Q: What does ML-r2SCAN with spin–orbit coupling give for YBiWO6 in #163?
A: The linear spin-splitting coefficient of the conduction band is 0.000 eV Å.

Q: What does ML-r2SCAN with spin–orbit coupling give for Rb2SrBeH6 in #1?
A: The linear spin-splitting coefficient of the conduction band is 0.081 eV Å.

Task: estimate the ML-r2SCAN with spin–orbit coupling result for Na2MgWO2(TaO4)2 in P41212.
Answer: linear spin-splitting coefficient of the conduction band 0.184 eV Å

Task: estimate the ML-r2SCAN with spin–orbit coupling result for ordered Sr0.5Ca0.5Sm2S2F4 in #139.
Answer: linear spin-splitting coefficient of the conduction band 0.000 eV Å